* Co0.83Si0.09P0.08 glass: ML-DFT-r2SCAN (remark: a learned potential made the glass) average number of nearest neighbors per atom 12.3